ML estimates for real and hypothetical materials (not simulated directly)

Crystal, Symmetry, System, Functional, VBM depth below vacuum [eV]
Ni2Al2Se5, P-3m1, (01-15) slab, ML-r2SCAN+rVV10, 5.38
Mg2PN3, Cmc21, (100) surface, ML-r2SCAN, 3.81
Ca2Cu3GaO6, C2/m, (010) slab, ML-r2SCAN, 4.19
NaMgV6Si3O17, C2/m, (10-1) slab, ML-r2SCAN, 4.35
Cs4Sr3Br10, I4/mmm, (105) surface, ML-r2SCAN+rVV10, 6.10
Rb2CeP2, P-3m1, (01-12) surface, ML-r2SCAN, 2.67
Ra2AmNbO6, Fm-3m, (210) slab, ML-r2SCAN+U+rVV10, 3.05
TeBi2Se4, I-42d, (110) surface, ML-r2SCAN+rVV10, 5.36
GeTi2O6, P-31m, (10-11) surface, ML-r2SCAN+rVV10, 7.77
Ca2GeS3, Immm, (101) slab, ML-r2SCAN+rVV10, 4.82
SiTeS, P2_1/c, (100) slab, ML-r2SCAN+rVV10, 5.85
ZnSe2, Pbca, (111) surface, ML-r2SCAN, 5.29